Surrogate-model predictions

TiGe₂(001)/Pb(110)
functional: ML-predicted r2SCAN+rVV10
ideal work of separation: 1.27 J m⁻²

NiAs(101̄0)/trigonal GeO₂(101̄0)
functional: ML-predicted r2SCAN+rVV10
remark: this method failed a lab check: work of separation
ideal work of separation: 1.5 J m⁻²

R-3m BaSiF6(11-20) on Fm-3m Na2Se(111)
functional: ML-predicted r2SCAN+rVV10
ideal work of separation: 0.33 J m⁻²

AgMg(110) on LaGaO3(010) (orthorhombic perovskite structure)
functional: ML-predicted r2SCAN+rVV10
remark: this method failed a lab check: a work of adhesion's change between two substrates
ideal work of separation: 2.43 J m⁻²

Pmn21 AgCd2GaS4(100) on F-43m GaAs(110)
functional: ML-predicted r2SCAN+rVV10
ideal work of separation: 0.65 J m⁻²

AuZn(110)/NaRhO₂(101̄4)
functional: ML-predicted r2SCAN+rVV10
remark: this method failed a lab check: work of separation
ideal work of separation: 1.86 J m⁻²

TiAlN₂(001) [rock salt (100)]/K(100)
functional: ML-predicted r2SCAN+rVV10
ideal work of separation: 0.38 J m⁻²

TmAu(100)/IrF₃(101̄4)
functional: ML-predicted r2SCAN+rVV10
remark: this method failed a lab check: work of separation
ideal work of separation: 5.17 J m⁻²

LaOCl(001)/SrAl₄O₇(110)
functional: ML-predicted r2SCAN+rVV10
ideal work of separation: 0.44 J m⁻²

Pb(111) on NiSi2(110) (fluorite structure)
functional: ML-predicted r2SCAN+rVV10
remark: this method has passed no lab check, and failed one on pairs that react
ideal work of separation: 1.21 J m⁻²

P42/m PdS(110) on F-43m YPtSb(110)
functional: ML-predicted r2SCAN+rVV10
ideal work of separation: 1.75 J m⁻²

PtSe₂(0001)/GdScO₃(110)
functional: ML-predicted r2SCAN+rVV10
remark: this method failed a lab check: work of separation
ideal work of separation: 0.47 J m⁻²

P6/mmm BaAg5(0001) on Im-3m Fe(100)
functional: ML-predicted r2SCAN+rVV10
ideal work of separation: 2.07 J m⁻²

LiC(101)/Na₂S(111)
functional: ML-predicted r2SCAN+rVV10
ideal work of separation: 0.37 J m⁻²

CoB(001)/Mo₃Ge(100)
functional: ML-predicted r2SCAN+rVV10
ideal work of separation: 4.92 J m⁻²

PdHg(110)/Zr₂Ni(211)
functional: ML-predicted r2SCAN+rVV10
ideal work of separation: 3.01 J m⁻²

CaTi₂O₄(001)/B(011̄2)
functional: ML-predicted r2SCAN+rVV10
remark: this method failed a lab check: work of separation
ideal work of separation: 2.23 J m⁻²

TbHg(110)/ScSe(100)
functional: ML-predicted r2SCAN+rVV10
ideal work of separation: 1.27 J m⁻²

HfN(100)/Ba₂ZnN₂(001)
functional: ML-predicted r2SCAN+rVV10
remark: this method failed a lab check: work of separation
ideal work of separation: 1.39 J m⁻²

KTaO₃(110)/CdCN₂(112̄0)
functional: ML-predicted r2SCAN+rVV10
ideal work of separation: 1 J m⁻²

Sc₂Te₃(001)/hexagonal CdS(112̄0)
functional: ML-predicted r2SCAN+rVV10
ideal work of separation: 0.42 J m⁻²

TiSi₂(021) (Cmcm)/BeTe(110)
functional: ML-predicted r2SCAN+rVV10
remark: this method failed a lab check: work of separation
ideal work of separation: 0.67 J m⁻²

CuZn(110)/ZrO₂(1̄11) (baddeleyite structure)
functional: ML-predicted r2SCAN+rVV10
remark: this method failed a lab check: a work of adhesion's change between two substrates
ideal work of separation: 0.84 J m⁻²

Ca₃Ti₂O₇(100)/SmSF(001)
functional: ML-predicted r2SCAN+rVV10
ideal work of separation: 1.02 J m⁻²